Estimates from a network trained on simulations for real and hypothetical materials.

## rhombohedral CrI3 (0001)/orthorhombic ZrSi2 (010) junction
ML-r²SCAN+rVV10 results
minimum interfacial distance: 2.96 Å

## Pm-3m YPt3(110) on Fm-3m K2Pt(111)
ML-r²SCAN+rVV10 results
minimum interfacial distance: 2.57 Å

## P63/mmc WSe2(0001) on R-3c NdAlO3(11-20)
ML-r²SCAN+rVV10 results
minimum interfacial distance: 3.00 Å

## P4/mmm CuAu(101) on Fm-3m Co(110), fit 3
ML-r²SCAN+rVV10 results
minimum interfacial distance: 2.46 Å

## tetragonal Zr5Te4 (100)/rhombohedral MgTiO3 (10-14) junction
ML-r²SCAN+rVV10 results
minimum interfacial distance: 2.07 Å

## monoclinic ZrS3 (001)/monoclinic As2Te3 (001) junction
ML-r²SCAN+rVV10 results
minimum interfacial distance: 3.32 Å

## tetragonal SrHCl (001)/trigonal Ba5Ta4O15 (0001) junction
ML-r²SCAN+rVV10 results
minimum interfacial distance: 3.26 Å

## tetragonal Rb2HgO2 (101)/orthorhombic Sb2S3 (100) junction
ML-r²SCAN+rVV10 results
minimum interfacial distance: 3.01 Å

## hexagonal ZnO (11-20)/cubic InP (110) junction
ML-r²SCAN+rVV10 results
minimum interfacial distance: 2.11 Å

## orthorhombic BeSiN2 (010)/rhombohedral Bi2Te3 (0001) junction
ML-r²SCAN+rVV10 results
minimum interfacial distance: 2.92 Å

## hexagonal WSe2 (0001)/RbB2 (0001) (P6/mmm) junction
ML-r²SCAN+rVV10 results
minimum interfacial distance: 3.46 Å

## C2/c Li3TaO4(001) on P63/mmc Mg(0001)
ML-r²SCAN+rVV10 results
minimum interfacial distance: 2.04 Å

## R3m MoS2(0001) on P63mc MgTe(10-10)
ML-r²SCAN+rVV10 results
minimum interfacial distance: 3.09 Å

## Pm-3m MgAg(100) on P212121 BeO2H2(001)
ML-r²SCAN+rVV10 results
minimum interfacial distance: 2.02 Å

## cubic Ir (110)/cubic Al (111) junction
ML-r²SCAN+rVV10 results
minimum interfacial distance: 2.46 Å

## Pm-3m Rb3AuO(110) on P4/nmm BiOBr(001)
ML-r²SCAN+rVV10 results
minimum interfacial distance: 3.35 Å

## orthorhombic GdScO3 (001)/tetragonal Li2CN2 (101) junction
ML-r²SCAN+rVV10 results
minimum interfacial distance: 1.89 Å

## cubic SrHg (100)/rhombohedral LaCuO2 (01-12) junction
ML-r²SCAN+rVV10 results
minimum interfacial distance: 2.46 Å

## Pbca HfO2(010) on Pnnm CuSe2(101), fit 2
ML-r²SCAN+rVV10 results
minimum interfacial distance: 2.08 Å

## tetragonal Y2BiO2 (101)/monoclinic As2Te3 (001) junction
ML-r²SCAN+rVV10 results
minimum interfacial distance: 2.48 Å

## rhombohedral Sb2Te3 (0001)/cubic LuNiSb (110) junction
ML-r²SCAN+rVV10 results
minimum interfacial distance: 2.57 Å

## rhombohedral MoS2 (0001)/cubic InAs (111)A junction, lattice match 2
ML-r²SCAN+rVV10 results
minimum interfacial distance: 3.10 Å

## cubic Li3Sb (100)/tetragonal PbTiO3 (100) junction
ML-r²SCAN+rVV10 results
minimum interfacial distance: 1.89 Å

## cubic CoSi2 (111)/cubic AlSb (110) junction
ML-r²SCAN+rVV10 results
minimum interfacial distance: 2.43 Å

## hexagonal Ti5Si3 (10-10)/rhombohedral PdCoO2 (01-15) junction
ML-r²SCAN+rVV10 results
minimum interfacial distance: 1.90 Å

## rhombohedral KLaO2 (10-14)/orthorhombic SrSi6N8 (110) junction
ML-r²SCAN+rVV10 results
minimum interfacial distance: 1.63 Å

## Cmcm YSi(001) on F-43m ScPrSi(110)
ML-r²SCAN+rVV10 results
minimum interfacial distance: 2.71 Å

## Fm-3m Ac(100) on P63/mmc La(0001)
ML-r²SCAN+rVV10 results
minimum interfacial distance: 3.61 Å

## Fm-3m KCl(110) on Pnnm CaCl2(010)
ML-r²SCAN+rVV10 results
minimum interfacial distance: 2.76 Å

## Fm-3m NdSe(100) on P-4m2 AlInP2(112) [zincblende (110)]
ML-r²SCAN+rVV10 results
minimum interfacial distance: 2.84 Å

## tetragonal HfSiS (001)/tetragonal CoSn2 (110) junction
ML-r²SCAN+rVV10 results
minimum interfacial distance: 2.53 Å

## hexagonal MoS2 (0001)/cubic GaN (110) junction
ML-r²SCAN+rVV10 results
minimum interfacial distance: 2.93 Å